Ba₉Ge₄P₂Pd₉ [No. 20]; ML-r2SCAN+rVV10; lowest free-carrier plasma energy: 0.70 eV
Os₃Ge₄Sb₃ [No. 229]; ML-r2SCAN meta-GGA; Young modulus: 267 GPa